{"compound": "GaAl2Sb3", "space_group": "Imm2", "system": "(121) surface", "method": "ML-r2SCAN+rVV10", "ionization potential (IP) [eV]": 5.00}
{"compound": "non-crystalline AsSbSe (atomic ratio As:Sb:Se = 26:20:54)", "method": "ML-r2SCAN+D3", "remark": "a learned potential made the glass", "energy of formation [eV/atom]": -0.08}
{"compound": "Mg1 Rb2 S4 Sn1", "space_group": "I4̄2m", "method": "ML-r2SCAN+rVV10", "modulus of rigidity (G) [GPa]": 16.0}
{"compound": "KInO", "space_group": "C2/m", "method": "ML-r2SCAN+rVV10", "bulk modulus K [GPa]": 31.5}
{"compound": "strontium titanate (110)/RbLaO₂(101̄4)", "method": "ML-r2SCAN+rVV10 with HSE06 band edges", "ΔEv (SrTiO₃ relative to RbLaO₂) [eV]": -1.27}
{"compound": "Ag7 Au3 Ga9 La2", "space_group": "P3̄m1", "method": "ML-PBEsol+SOC", "bulk resistivity at room temperature [micro-ohm cm]": 29.0}
{"compound": "Al2 Ca1 S1 Te3", "space_group": "R3m", "system": "N substitutional on S (NS), at the allowed chemical potentials that minimize its formation energy", "method": "ML-r2SCAN with HSE06 band edges", "remark": "further charges may be stable", "defect formation energy at mid-gap [eV]": 2.08}
{"compound": "Hf3NiO", "space_group": "Cmcm", "system": "(130) surface", "method": "an ML model of the study of adsorption in HSE06 (starting from r2SCAN's structures)", "HSE06 adsorption energy of CO [eV]": -2.76}